Properties predicted by machine learning for materials that may not exist:

V4Al23 (P6_3/mmc, #194) by ML-DFT-r2SCAN => plasma frequency along the direction where it is highest 2.46 eV
Y2Ti2AsPO (Pc, #7) by ML-r2SCAN+rVV10 => plasma frequency along the direction where it is highest 2.05 eV
TiPtPd2 (P4/mmm, #123) by ML-DFT-r2SCAN => plasma frequency along the direction where it is highest 2.73 eV
Y2Pt4GeSi3 (P-4m2, #115) by ML-DFT-r2SCAN => plasma frequency along the direction where it is highest 5.43 eV
Ni3GaAl (C2/m, #12) by ML-DFT-r2SCAN => plasma frequency along the direction where it is highest 5.41 eV
Ni2As (P-62m, #189) by ML-DFT-r2SCAN => plasma frequency along the direction where it is highest 4.22 eV
Al3AgN (Imma, #74) by ML-DFT-r2SCAN => plasma frequency along the direction where it is highest 5.21 eV
YbNd3Gd3ZrRh2 (P4/mbm, #127) by ML-DFT-r2SCAN => plasma frequency along the direction where it is highest 2.13 eV
FeRhGe (P4/nmm) by ML-DFT-r2SCAN => plasma frequency along the direction where it is highest 2.51 eV
Sr2Pt9Al16 (Immm, #71) by ML-DFT-r2SCAN => plasma frequency along the direction where it is highest 5.97 eV
Sr4GeSe (P4/mmm, #123) by ML-DFT-r2SCAN => plasma frequency along the direction where it is highest 2.38 eV
Y2ScLa2 (Immm) by ML-DFT-r2SCAN => plasma frequency along the direction where it is highest 3.16 eV
Sc2NbP (Pnma, #62) by ML-DFT-r2SCAN => plasma frequency along the direction where it is highest 2.22 eV
Sc4Cu (I4/mmm, #139) by ML-DFT-r2SCAN => plasma frequency along the direction where it is highest 3.31 eV
TiV4B6 (Cmmm, #65) by ML-DFT-r2SCAN => plasma frequency along the direction where it is highest 3.79 eV
Sn2TiInO (P4/mmm, #123) by ML-DFT-r2SCAN => plasma frequency along the direction where it is highest 5.35 eV
CaSc4O6 (Cmcm, #63) by ML-DFT-r2SCAN => plasma frequency along the direction where it is highest 3.76 eV
Fe16Co2Pd3Pt11 (P2/c) by ML-DFT-r2SCAN => plasma frequency along the direction where it is highest 5.07 eV
Ba2MgGa3 (Fmmm, #69) by ML-DFT-r2SCAN => plasma frequency along the direction where it is highest 2.67 eV
Tb2Sb2AsRuS (R-3m, #166) by ML-DFT-r2SCAN => plasma frequency along the direction where it is highest 4.25 eV
Ti3Nb5 (Cmmm, #65) by ML-DFT-r2SCAN => plasma frequency along the direction where it is highest 5.60 eV
MgPt4Zn11 (P4/mmm) by ML-DFT-r2SCAN => plasma frequency along the direction where it is highest 7.38 eV
Si4Cr9 (R-3m, #166) by ML-DFT-r2SCAN => plasma frequency along the direction where it is highest 2.10 eV
Pt4Bi3Sb5 (Pm, #6) by ML-DFT-r2SCAN => plasma frequency along the direction where it is highest 3.78 eV